Surrogate-model predictions

crystal  symmetry  system  functional  remark  result
α-quartz SiO2  -  nearest-neighbor pair of lutetium on the silicon site and hafnium at a silicon site  ML-estimated HSE06  shallow levels aren't counted  transition level below conduction band (+1/0) 6.77 eV
zircon-type ZrSiO4  -  nearest-neighbour pair of F occupying one O site and Ga at a site normally held by O  estimated HSE06  shallow levels aren't counted  -1/-2 transition level relative to the CBM (downward) 0.47 eV
diamond  -  Re_C substitutional defect adjacent to the Be interstitial  estimated HSE06  shallow levels aren't counted  distance of the +1/0 level below the conduction band 1.57 eV
zinc-blende GaAs  -  C-on-Ga substitution directly beside I substituting for As  ML-predicted HSE06  shallow levels aren't counted  +1/0 transition level relative to the CBM (downward) 0.15 eV
hafnon, HfSiO4  -  silicon at a hafnium site paired with a tin atom occupying a hafnium site  ML-HSE06  shallow levels aren't counted  transition level below conduction band (-3/-4) 1.17 eV
m-HfO2  -  P at a Hf site paired with Zr in place of one Hf atom  ML-estimated HSE06  shallow levels aren't counted  +1/-1 transition level relative to the CBM (downward) 1.65 eV
3C-SiC  -  substitutional S on the C site and a single Sb atom replacing Si side by side  estimated HSE06  shallow levels aren't counted  transition level below conduction band (+3/+2) 0.61 eV
fluorite CaF2  -  Be_i interstitial beside substitutional nitrogen on the fluorine sublattice  surrogate HSE06  shallow levels aren't counted  energy of the +1/0 transition below the conduction band bottom 5.81 eV
rock-salt MgO  -  Mg interstitial beside interstitial Cr  surrogate HSE06  shallow levels aren't counted  distance of the +2/+1 level below the conduction band 0.93 eV
β-Si3N4  P63/m  complex of Hf on the Si sublattice and Y on the Si sublattice at nearest-neighbour separation  surrogate HSE06  shallow levels aren't counted  transition level below conduction band (0/-1) 4.78 eV
bulk 2H-WS2  -  1NN complex of the Re_W substitutional defect with an extra Co atom between lattice sites  ML-estimated HSE06  shallow levels aren't counted  +1/0 level below the conduction band minimum 0.75 eV
diamond cubic Si  -  P on Si's site next to interstitial Co  ML-HSE06  shallow levels aren't counted  ε(+2/+1) measured down from the conduction band edge 0.54 eV